Estimated by a model fitted to DFT

estimated r²SCAN+rVV10 gives CsCl-type TmTl(111)/cementite-type Cr3C(010) a work of separation of 3.53 J/m². estimated r²SCAN+rVV10 gives hexagonal SrPd5(11-21)/orthorhombic PbBr2(001) (remark: this method failed a lab check: work of separation) a work of separation of 1.08 J/m². estimated r²SCAN+rVV10 gives monoclinic YTaO4(001)/cubic CaO(100) a work of separation of 1.02 J/m². estimated r²SCAN+rVV10 predicts that fcc Au(100)/orthorhombic CaNb2O4(100) (remark: this method failed a lab check: work of separation) has a work of separation of 1.63 J/m². estimated r²SCAN+rVV10 predicts that trigonal Ni2In3(10-10)/tetragonal ZrH2(101) has a work of separation of 2.02 J/m². estimated r²SCAN+rVV10 predicts that hexagonal TaB2(0001)/fcc Co(111) has a work of separation of 5.6 J/m². estimated r²SCAN+rVV10 gives cubic SrMg(110)/hexagonal Nb3Se4(10-10) a work of separation of 1.38 J/m². estimated r²SCAN+rVV10 gives cubic Cu3VS4(100)/cubic GaP(100) a work of separation of 1.2 J/m². estimated r²SCAN+rVV10 gives γ′-Cu3Al(100)/bcc V(100) a work of separation of 3.26 J/m². estimated r²SCAN+rVV10 gives cubic LaTe(100)/CsCl-type ThTe(110) a work of separation of 0.94 J/m². estimated r²SCAN+rVV10 gives Pnnm NiSb2(010) on Pm-3m MgAu(110) a work of separation of 1.3 J/m². estimated r²SCAN+rVV10 predicts that Cmcm Y3Ge4(001) on P63mc GaN(11-20) (remark: this method failed a lab check: work of separation) has a work of separation of 1.82 J/m². estimated r²SCAN+rVV10 predicts that orthorhombic Mo2C(010)/orthorhombic V6Si5(010) has a work of separation of 4.55 J/m². estimated r²SCAN+rVV10 predicts that Fm-3m TiN(100) on F-43m AlP(110) (remark: this method failed a lab check: work of separation) has a work of separation of 0.79 J/m². estimated r²SCAN+rVV10 predicts that bcc Li(110)/tetragonal W2B(211) has a work of separation of 2.52 J/m². estimated r²SCAN+rVV10 gives tetragonal Bi2O2Te(101)/rhombohedral RbLuSe2(11-20) a work of separation of 0.77 J/m². estimated r²SCAN+rVV10 predicts that tetragonal HfSiS(001)/AlB2-type YSi2(11-20) has a work of separation of 0.61 J/m². estimated r²SCAN+rVV10 predicts that Al3Sc(111) on In2O3(11−20) (corundum structure) (remark: this method failed a lab check: a work of adhesion's change between two substrates) has a work of separation of 2.31 J/m². estimated r²SCAN+rVV10 predicts that cubic SrHg(100)/body-centered tetragonal In(110) has a work of separation of 1.4 J/m². estimated r²SCAN+rVV10 gives hexagonal Hf(0001)/tetragonal ThOS(001) (remark: this method failed a lab check: work of separation) a work of separation of 2.28 J/m². estimated r²SCAN+rVV10 predicts that hexagonal TaB2(0001)/cubic Ir(100) has a work of separation of 7.28 J/m². estimated r²SCAN+rVV10 gives tetragonal NbP(101)/trigonal Hf2N2S(0001) (remark: this method failed a lab check: work of separation) a work of separation of 1.6 J/m². estimated r²SCAN+rVV10 predicts that cubic Mo3Si(110)/antiperovskite Ti3AlN(100) has a work of separation of 3.82 J/m². estimated r²SCAN+rVV10 gives hexagonal Re(0001)/tetragonal V5Si3(100) a work of separation of 5.1 J/m². estimated r²SCAN+rVV10 predicts that a film of Re(0001) on polar orthorhombic hafnia-type HfO2(110) (remark: this method failed a lab check: a work of adhesion's change between two substrates) has a work of separation of 1.9 J/m². estimated r²SCAN+rVV10 predicts that tetragonal Y2BiO2(101)/MAX-phase Zr2InN(0001) has a work of separation of 2.33 J/m². estimated r²SCAN+rVV10 gives orthorhombic NiGe(001)/cubic V3Si(100) a work of separation of 3.57 J/m². estimated r²SCAN+rVV10 gives fcc Au(111)/monoclinic Lu2WO6(100) (remark: this method failed a lab check: work of separation) a work of separation of 0.73 J/m². estimated r²SCAN+rVV10 gives tetragonal Fe2B(211)/cubic Fe4N(100) a work of separation of 5.09 J/m². estimated r²SCAN+rVV10 gives NaTl-type LiGa(111)/orthorhombic MgB4(100) (remark: this method failed a lab check: work of separation) a work of separation of 1.64 J/m². estimated r²SCAN+rVV10 predicts that P63/mmc Ti(10-11) on Pm-3m RuAl(110) has a work of separation of 4.98 J/m². estimated r²SCAN+rVV10 gives hexagonal Zr(0001)/rutile RuO2(100) a work of separation of 6.49 J/m².